Surrogate-model predictions

Calculations on CoAl(110) on AlF3(10−10) (rhombohedral trifluoride structure) with ML-r²SCAN+rVV10 (remark: this method failed a lab check: a work of adhesion's change between two substrates) yield a separation work of 0.26 J m⁻².
Calculations on a film of CsPbF3 (110) on LiCoO2 (0001) with ML-r²SCAN+rVV10 yield an ideal work of separation (W_sep) of 0.49 J m⁻².
Calculations on a film of CaZrO3 (100) on Cu3TaSe4 (110) with ML-r²SCAN+rVV10 yield an ideal work of separation (W_sep) of 0.94 J m⁻².
With ML-r²SCAN+rVV10, we obtain for Li (110) on a LaInO3 (010) substrate (remark: this method failed a lab check: a work of adhesion's change between two substrates) a separation work of 3.37 J m⁻².
With ML-r²SCAN+rVV10, we obtain for a film of VB (111) on PtSb (10-10) an ideal work of separation (W_sep) of 2.11 J m⁻².
With ML-r²SCAN+rVV10, we obtain for a film of Ni3Sn4 (100) on BaS3 (001) (remark: this method failed a lab check: work of separation) an ideal work of separation (W_sep) of 1.51 J m⁻².
Calculations on a film of PtSn (10-10) on Al (111) with ML-r²SCAN+rVV10 yield an ideal work of separation (W_sep) of 1.95 J m⁻².
With ML-r²SCAN+rVV10, we obtain for P-6m2 NbN(10-12) on Immm V3B4(001) an ideal work of separation (W_sep) of 5.36 J m⁻².
With ML-r²SCAN+rVV10, we obtain for Bi (0001) on a TiSi-terminated Ti5Si3 (10−11) substrate (remark: this method has passed no lab check, and failed one on pairs that react) a separation work of 1.31 J m⁻².
With ML-r²SCAN+rVV10, we obtain for CuZn (110) on a TiSi (110) substrate (remark: this method has passed no lab check, and failed one on pairs that react) a separation work of 2.47 J m⁻².
With ML-r²SCAN+rVV10, we obtain for a film of TaSi2 (10-10) on ZrGeTe4 (010) (remark: this method failed a lab check: work of separation) an ideal work of separation (W_sep) of 1.16 J m⁻².
With ML-r²SCAN+rVV10, we obtain for R-3m MgAl2Se4(0001) on P-3m1 Ag2BaS2(0001) an ideal work of separation (W_sep) of 0.38 J m⁻².
Calculations on Ba(110) on MgO(110) (rock salt structure) with ML-r²SCAN+rVV10 (remark: this method failed a lab check: a work of adhesion's change between two substrates) yield a separation work of 1.43 J m⁻².
With ML-r²SCAN+rVV10, we obtain for a film of CaMg2Sb2 (0001) on Ba2NF (01-12) an ideal work of separation (W_sep) of 0.71 J m⁻².
With ML-r²SCAN+rVV10, we obtain for a film of ErMg (100) on B6O (10-11) (remark: this method failed a lab check: work of separation) an ideal work of separation (W_sep) of 3.97 J m⁻².
Calculations on a film of VIr3 (110) on ZrRu (110) with ML-r²SCAN+rVV10 yield an ideal work of separation (W_sep) of 5.3 J m⁻².
With ML-r²SCAN+rVV10, we obtain for R-3m LaCuO2(11-20) on P63/mmc GaS(0001) an ideal work of separation (W_sep) of 0.35 J m⁻².
With ML-r²SCAN+rVV10, we obtain for a film of CdTe (110) on SrCN2 (01-12) an ideal work of separation (W_sep) of 0.36 J m⁻².
Calculations on P63/mcm Y5Ge3(10-10) on Pm-3m MgPd(110) with ML-r²SCAN+rVV10 yield an ideal work of separation (W_sep) of 2.41 J m⁻².
With ML-r²SCAN+rVV10, we obtain for a film of KBiS2 (10-14) on ZnGa2O4 (100) an ideal work of separation (W_sep) of 0.95 J m⁻².
Calculations on a film of NbGa3 (101) on GaAsO4 (01-12) with ML-r²SCAN+rVV10 (remark: this method failed a lab check: work of separation) yield an ideal work of separation (W_sep) of 1.6 J m⁻².
Calculations on a film of CoSn2 (101) on Ni3N (10-11) with ML-r²SCAN+rVV10 yield an ideal work of separation (W_sep) of 3.45 J m⁻².
With ML-r²SCAN+rVV10, we obtain for a film of HfMo2 (110) on TiRu (110) an ideal work of separation (W_sep) of 5.06 J m⁻².
With ML-r²SCAN+rVV10, we obtain for a film of Na (110) on trigonal GeO2 (10-11) (remark: this method failed a lab check: work of separation) an ideal work of separation (W_sep) of 2.28 J m⁻².
Calculations on Fd-3m YNi2(100) on P42/nmc HfO2(001) with ML-r²SCAN+rVV10 (remark: this method failed a lab check: work of separation) yield an ideal work of separation (W_sep) of 2.35 J m⁻².
Calculations on a film of TaB2 (10-12) on Zr3AlN (001) with ML-r²SCAN+rVV10 yield an ideal work of separation (W_sep) of 3.71 J m⁻².
With ML-r²SCAN+rVV10, we obtain for Cmcm NbB(111) on R-3m CuRhO2(10-14) (remark: this method failed a lab check: work of separation) an ideal work of separation (W_sep) of 3.58 J m⁻².
Calculations on R-3m HgIn(01-12) on C2 Ni5Ge3(100) with ML-r²SCAN+rVV10 yield an ideal work of separation (W_sep) of 2.3 J m⁻².
With ML-r²SCAN+rVV10, we obtain for a film of CoGe (001) on HfTe2 (0001) an ideal work of separation (W_sep) of 1.28 J m⁻².
Calculations on Rh (001) on a Li2O (110) substrate with ML-r²SCAN+rVV10 (remark: this method failed a lab check: a work of adhesion's change between two substrates) yield a separation work of 1.61 J m⁻².
Calculations on a film of Zn2SnO4 (100) [spinel (110)] on Na3OCl (110) with ML-r²SCAN+rVV10 yield an ideal work of separation (W_sep) of 2.17 J m⁻².
Calculations on Zr (0001) on a LiGaO2 (010) substrate with ML-r²SCAN+rVV10 (remark: this method failed a lab check: a work of adhesion's change between two substrates) yield a separation work of 3.38 J m⁻².